Learned estimates of DFT results for real and hypothetical materials.

| compound | theory | remark | electron barrier height [eV] |
|---|---|---|---|
| NbO₁.₅₂N₀.₆₅/monolayer MoS₂ | ML-r2SCAN with hybrid band edges | a learned potential made the glass; this method failed a lab check | 0.10 |